MnBi6Si2Se14 (P3) by ML-r2SCAN meta-GGA => volume dependence of the magnetic moment, ∂ln m/∂ln V 0.04
Sr2AgGe3 (P-6m2) by ML-r2SCAN meta-GGA => luminous transmittance of a 10 nm thick film 28.6 %
Zn6Ca2Ba (P6/mmm) by ML-r2SCAN meta-GGA => C11 74 GPa
Cd3ZnTe3Se (I4/m) by ML-r2SCAN+rVV10 => Young's modulus 37.9 GPa
PdGa2ZnAl5LaSr3 (Pm) by ML-r2SCAN meta-GGA => E_coh 3.45 eV atom⁻¹
SnBa2Te4 (Ama2) by ML-r2SCAN+rVV10 shifted to the HSE06 gap => refractive index in the long-wavelength limit 2.69
GaSr3Ge2 (Cm) by ML-r2SCAN meta-GGA => imaginary dielectric function ε2 (interband only) at 2 eV 13.5
FeNaLi4O6 (C2) by ML-r2SCAN with spin–orbit coupling => spin-orbit-induced spin splitting in the valence band 0.86 meV
AuZn2SbO6 (Cccm) by ML-r2SCAN+rVV10 shifted to the HSE06 gap => refractive index in the long-wavelength limit 2.13
Pd2HfMg2 (Cmmm) by ML-r2SCAN meta-GGA => maximum plasma frequency 6.12 eV
BTeS (P1) by ML-r2SCAN+rVV10 and r2SCAN => polaron binding energy Ep (holes) 10.1 meV
Ca2SiSe4 (I4/mmm), Va_Ca, at the chemical potential limit most favorable to the defect by ML-r2SCAN with HSE06 band edges (remark: further charges may be stable) => energy of formation for net charge +2 with the electron chemical potential at the VBM 1.05 eV